Neural-network predictions for possibly hypothetical materials (not first-principles results)

We ran ML-r2SCAN+rVV10 shifted to the HSE06 gap on K₂PaF₆ (space group P4₂/mnm) and found that its index of refraction along c at a wavelength of 589 nm is 1.44.